Estimates from a network trained on simulations for real and hypothetical materials:

* Se85Ge7Te6B2 glass: ML-r2SCAN+rVV10 (remark: a learned potential made the glass) ΔE_f 0.02 eV per atom